Rough figures, taken from calculations and perturbed at random

formula & symmetry & case & theory & remark & result \\
\hline
rutile SnO2 & - & Ca substituting for Sn & approximate HSE06 & - & 0/-1 level relative to the VBM 0.61 eV \\
SnO & - & +2 state of interstitial Ta, tetragonal, unpaired electrons: 1 & approximate HSE06 & r2SCAN's barrier changed by +0.33 eV from the smaller supercell to the larger, so it may not be converged in the cell's size; In r2SCAN a form with the displaced host atom further from the guest, or the host further rearranged, lies up to 0.5 eV below the lowest compact form & kinetic barrier to long-range diffusion (within the (0 0 1) plane) 1.38 eV \\
zinc-blende ZnSe & - & N on the Se site paired with a Se vacancy carrying total charge -1 & approximate HSE06 & - & hopping barrier for long-range diffusion (in all three dimensions) 3.44 eV \\
Mo & Im-3m & B interstitial, bcc & approximate r2SCAN & - & migration barrier (in all three dimensions) 1.31 eV \\
InGaZnO4 & P2/m & nearest-neighbor pair of a V_Zn vacancy and Li on the Zn site, an ordered alloy & approximate HSE06 & the host may rearrange around Li_Zn–v_Zn(0) & transition level below conduction band (0/-2) 1.43 eV \\
hafnon (HfSiO4) & - & substitutional N on the O sublattice & approximate HSE06 & - & transition level above valence band (+2/+1) 1.29 eV \\
wurtzite GaN & - & Sn on Ga's site next to a vacancy of N & approximate HSE06 & - & binding energy of the complex formed via Sn_Ga(+1) + v_N(+1) → Sn_Ga–v_N(+2) 0.14 eV \\
rhombohedral LaAlO3 & - & F at a site normally held by O with substitutional N on the O site as its nearest neighbour & approximate HSE06 & the host may rearrange around F_O–N_O(+3); the host may rearrange around F_O–N_O(+2) & +3/+2 level relative to the VBM 0.47 eV \\